compound  symmetry  system  theory  remark  result
K6Th3Cr2F28  P3m1  -  ML-r²SCAN+U  -  estimated energy band gap 0.87 eV
Al₄As₂Se₃  P4₂/mcm, no. 132  arsenic vacancy defect  ML-r²SCAN with HSE06 band edges  further charges may be stable  trap level E_t − E_v (0/-) 1.25 eV
Na2Tl6Ag4Sn3Cl12  P-1  -  ML-DFT-r2SCAN  -  shear modulus μ 7.2 GPa
SrAuP  P6̄m2, no. 187  neutral gold vacancy defect, Au-rich limit  ML-DFT-r2SCAN  -  formation enthalpy 0.82 eV
Sr5La5Y3Pb2O20  Pm  -  ML-r²SCAN+rVV10  -  electron effective mass 1.71 m₀
non-crystalline silicon strontium oxide (Si₀.₈₉Sr₀.₁₁O₁.₈₉)  -  -  ML-DFT-r2SCAN  a learned potential made the glass  estimated band gap including tail states 4.47 eV
Li₃YPd₂(202̄1) surface  P6/mmm, no. 191  -  ML-DFT-r2SCAN  -  vacuum work function 3.07 eV
RaTi₆V₂O₁₅  Cmmm, no. 65  -  ML-HSE06 with spin-orbit coupling  -  estimated energy band gap 1.14 eV
RbTi₆Ga₉  Fdd2, no. 43  -  ML-DFT-r2SCAN  -  formation energy per atom -0.40 eV per atom
LiHgVO₄  Cmcm, no. 63  at T = 300 K  ML-r²SCAN+U  -  isotope-pure lattice thermal conductivity (LTC) 2.18 W/m·K
RbMgVO₄  I4̄, no. 82  -  ML-DFT-r2SCAN  -  electron effective mass 5.4 m₀
non-crystalline S-Sb (8 at.% Sb, balance S)  -  -  ML-r²SCAN+rVV10  a learned potential made the glass  energy of formation from the elements 0.05 eV per atom
Sr in the Ni matrix (T = 550 K)  -  -  ML-DFT-r2SCAN  -  segregation free energy at grain boundaries (ΔF_seg) -2.20 eV
Pd₂GaTe₃  P3̄m1, no. 164  neutral tellurium vacancy defect, Te-rich limit  ML-DFT-r2SCAN  -  formation enthalpy 1.46 eV
K (110) on a CaTiO₃ (100) substrate  -  -  ML-r²SCAN+rVV10  this method failed a lab check  work of interfacial separation per unit area 0.73 J/m^2
Sr₂CaCu₄As₂P  P6₃/mmc, no. 194  -  ML-r²SCAN+rVV10  -  formation energy per atom -0.82 eV per atom